Learned estimates of DFT results (not simulated directly).

Within ML-r2SCAN+rVV10, the Cu(100)/1L ZrS₂ contact is found to have an energy per unit area to separate the interface into unrelaxed slabs of 1.27 J m-2. The (100) facet of Zr₅Ge₂Sb (#140) was studied in ML-r2SCAN+rVV10, where its work function equals 3.88 eV.